# Approximate values from a learned model for real and hypothetical materials (not calculations)

a-W0.51Fe0.22Ca0.21Si0.06 by ML-r²SCAN (remark: a learned potential made the glass) => density ρ 10.18 g/cm^3